1. 1L-PbI2 supported on Ti (10-11): ML-r²SCAN+rVV10 unrelaxed work of adhesion 2.9 J m-2
2. 1L-PtTe2 supported on TiSe2: ML-r²SCAN+rVV10 unrelaxed work of adhesion 0.3 J m-2
3. 1L-GaS supported on IrTe2: ML-r²SCAN+rVV10 unrelaxed work of adhesion 0.2 J m-2
4. 1L-BiOI supported on Nb2CS2: ML-r²SCAN+rVV10 unrelaxed work of adhesion 0.3 J m-2
5. 1L-MoSSe (S side down) supported on TiC (100): ML-r²SCAN+rVV10 unrelaxed work of adhesion 0.5 J m-2
6. monolayer BiOI on TiTe2: ML-r²SCAN+rVV10 unrelaxed work of adhesion 0.2 J m-2
7. monolayer GaS on HfN(100): ML-r²SCAN+rVV10 unrelaxed work of adhesion 1.9 J m-2
8. 1L-MoS2 supported on Ta (110): ML-r²SCAN+rVV10 unrelaxed work of adhesion 2.4 J m-2
9. monolayer PtTe2 on ZrTe2: ML-r²SCAN+rVV10 unrelaxed work of adhesion 0.3 J m-2
10. monolayer SnS2 on TaC(100): ML-r²SCAN+rVV10 unrelaxed work of adhesion 1.3 J m-2
11. 1L-PtSe2 supported on CuZn (110): ML-r²SCAN+rVV10 unrelaxed work of adhesion 0.9 J m-2
12. 1L-GaSe supported on Nb (110): ML-r²SCAN+rVV10 unrelaxed work of adhesion 3.7 J m-2
13. 1L-ZrS3 supported on Re (10-10): ML-r²SCAN+rVV10 unrelaxed work of adhesion 4.9 J m-2
14. 1L-Bi2Te3 supported on Co (0001): ML-r²SCAN+rVV10 unrelaxed work of adhesion 1.4 J m-2
15. 1L-MoS2 supported on NbS2: ML-r²SCAN+rVV10 unrelaxed work of adhesion 0.3 J m-2
16. 1L-PtS2 supported on Ru (0001): ML-r²SCAN+rVV10 unrelaxed work of adhesion 2.0 J m-2
17. 1L-WSSe (S side down) supported on VN (100): ML-r²SCAN+rVV10 unrelaxed work of adhesion 0.6 J m-2
18. monolayer HfSe2 on Pt(110): ML-r²SCAN+rVV10 unrelaxed work of adhesion 1.5 J m-2
19. 1L-MoS2 supported on IrO2 (110): ML-r²SCAN+rVV10 unrelaxed work of adhesion 0.5 J m-2
20. 1L-MoTe2 supported on Ti (10-11): ML-r²SCAN+rVV10 unrelaxed work of adhesion 1.8 J m-2
21. 1L-MoTe2 supported on Ti3C2Cl2: ML-r²SCAN+rVV10 unrelaxed work of adhesion 0.3 J m-2
22. 1L-MoS2 supported on Re (0001): ML-r²SCAN+rVV10 unrelaxed work of adhesion 1.6 J m-2
23. 1L-WSe2 supported on Cu3Au (111): ML-r²SCAN+rVV10 unrelaxed work of adhesion 0.7 J m-2
24. 1L-SnSe supported on HfTe2: ML-r²SCAN+rVV10 unrelaxed work of adhesion 0.3 J m-2
25. monolayer PbI2 on ZrN(100): ML-r²SCAN+rVV10 unrelaxed work of adhesion 1.5 J m-2
26. 1L-GaS supported on TiN (100): ML-r²SCAN+rVV10 unrelaxed work of adhesion 0.7 J m-2
27. monolayer MoTe2 on CoSi2(111): ML-r²SCAN+rVV10 unrelaxed work of adhesion 0.4 J m-2
28. 1L-PtTe2 supported on Cd (0001): ML-r²SCAN+rVV10 unrelaxed work of adhesion 0.6 J m-2
29. 1L-SnS2 supported on Ti2CCl2: ML-r²SCAN+rVV10 unrelaxed work of adhesion 0.2 J m-2
30. monolayer SnO on Rh(111): ML-r²SCAN+rVV10 unrelaxed work of adhesion 2.3 J m-2
31. monolayer PtSe2 on Ru(11-20): ML-r²SCAN+rVV10 unrelaxed work of adhesion 3.9 J m-2
32. 1L-Sb2Te3 supported on Hf (0001): ML-r²SCAN+rVV10 unrelaxed work of adhesion 3.6 J m-2